Estimates from a network trained on simulations for possibly hypothetical materials (not first-principles results).

When glassy LaAlCoB (atomic ratio La:Al:Co:B = 62:9:6:23) is calculated with ML-r2SCAN (remark: a learned potential made the glass), the density is 5.89 g/cm³. We ran ML-r2SCAN on UAlHf2N2 in P63/mmc, No. 194 and found that its energy of formation is -1.28 eV/atom. We ran an ML model of a dielectric-dependent hybrid with spin–orbit coupling on the junction between Ba0.5Sr0.5Zr0.25Sn0.75O3 and Ba0.5Sr0.5HfO3 on SrSnO3(001) (remark: this method failed a lab check) and found that its electron barrier from the first layer into the second is 1.00 eV. We ran ML-r2SCAN on Be5Al6O14 in P21 and found that its predicted band gap is 6.65 eV. We ran ML-r2SCAN on VMo2Pt8 in C2/m, No. 12 and found that its predicted band gap is 0.00 eV. When platinum dissolved at low concentration in gallium in C2/m, No. 12 is calculated with ML-r2SCAN+rVV10, the heat of solution from its element is -0.98 eV. We ran ML-r2SCAN on YCu2Te3 in C2/m, No. 12 and found that its plasma frequency is 2.30 eV. We ran ML-r2SCAN on MnCo5Ge3 in P-31m, No. 162 and found that its plasma frequency is 3.39 eV.